A fitted model's guesses:

[ML-r²SCAN] Ba2SrMg12Pt3 (Cmmm): universal anisotropy index = 0.7
[ML-r²SCAN] Ba2PdIn7 (No. 99): reflectance (550 nm) = 59 %